Estimated by a model fitted to DFT

[ML-HSE06] BN, Se atom at an interstitial site carrying total charge +2, hexagonal: migration enthalpy = 0.41 eV